ML-r2SCAN with HSE06 band edges predicts that H-terminated diamond (111) contacted by Rh2P (remark: this method failed a lab check) has a φBn of 4.78 eV. ML-r2SCAN with HSE06 band edges gives β-Ga2O3 (100) contacted by Zr3Si2 (remark: this method failed a lab check) a φBn of 0.13 eV. ML-r2SCAN with HSE06 band edges gives GaP (001) contacted by CoSi (remark: this method failed a lab check) a φBn of 1.28 eV. ML-r2SCAN with HSE06 band edges gives Ga on H-terminated diamond(001) (remark: this method failed a lab check) a φBn of 4.91 eV. ML-r2SCAN with HSE06 band edges predicts that diamond (111) contacted by Er3Si5 (remark: this method failed a lab check; 4f levels left out) has a φBn of 4.20 eV. ML-r2SCAN with HSE06 band edges predicts that AlN (10-10) contacted by C49-TiSi2 (remark: this method failed a lab check) has a φBn of 2.31 eV. ML-r2SCAN with HSE06 band edges predicts that AlN (0001) contacted by HfB2 (remark: this method failed a lab check) has a φBn of 3.40 eV. ML-r2SCAN with HSE06 band edges gives 3C-SiC (001) contacted by VAu2 (remark: this method failed a lab check) a φBn of 0.42 eV. ML-r2SCAN with HSE06 band edges predicts that Ge (111) contacted by La4Rh3 (remark: this method failed a lab check) has a φBn of 0.42 eV. ML-r2SCAN with HSE06 band edges gives GaN (000-1) contacted by TiSb2 (remark: this method failed a lab check) a φBn of 0.49 eV. ML-r2SCAN with HSE06 band edges gives SiGe (110) contacted by YTe (remark: this method failed a lab check) a φBn of 0.75 eV. ML-r2SCAN with HSE06 band edges gives AlN (10-10) contacted by ErAu (remark: this method failed a lab check; 4f levels left out) a φBn of 2.54 eV. ML-r2SCAN with HSE06 band edges gives In2AsP (001) contacted by WSi2 (remark: this method failed a lab check) a φBn of -0.03 eV. ML-r2SCAN with HSE06 band edges predicts that Si (001) contacted by BaGe6, with interfacial Y (remark: this method failed a lab check) has a φBn of 0.28 eV. ML-r2SCAN with HSE06 band edges gives ZrPd3 on InGaP2(001) (remark: this method failed a lab check) a φBn of 0.82 eV. ML-r2SCAN with HSE06 band edges gives NbMnGe on Si(001), with segregated B (remark: this method failed a lab check) a φBn of 0.45 eV. ML-r2SCAN with HSE06 band edges predicts that AlN (000-1) contacted by Ti2Ga (remark: this method failed a lab check) has a φBn of 1.19 eV. ML-r2SCAN with HSE06 band edges gives 4H-SiC (0001) contacted by V3Pt (remark: this method failed a lab check) a φBn of 1.06 eV. ML-r2SCAN with HSE06 band edges gives ZnS (110) contacted by Pd3Sn (remark: this method failed a lab check) a φBn of 1.65 eV. ML-r2SCAN with HSE06 band edges predicts that AlGaSb2 (110) contacted by TiNi (remark: this method failed a lab check) has a φBn of 0.30 eV. ML-r2SCAN with HSE06 band edges gives Si (111) contacted by TiPt8, with interfacial Ca (remark: this method failed a lab check) a φBn of 0.61 eV. ML-r2SCAN with HSE06 band edges predicts that ErZn12 on BeTe(001) (remark: this method failed a lab check; 4f levels left out) has a φBn of 1.60 eV. ML-r2SCAN with HSE06 band edges gives BP (001) contacted by Mg5Ga2 (remark: this method failed a lab check) a φBn of 0.95 eV. ML-r2SCAN with HSE06 band edges predicts that diamond (110) contacted by Nb3Ga (remark: this method failed a lab check) has a φBn of 4.33 eV.